These calculated values have been blurred a little, so none is exact

Calculations on a hafnium–oxygen divacancy in baddeleyite-type hafnia with approximate HSE06 (remark: the host may rearrange around v_Hf–v_O(0)) yield a (-2/0) defect level above the top of the valence band of 1.88 eV.
With approximate HSE06, we obtain for fluorine at the nitrogen position paired with manganese at the gallium position in wurtzite gallium nitride a (-1/+1) defect level above the top of the valence band of 2.92 eV.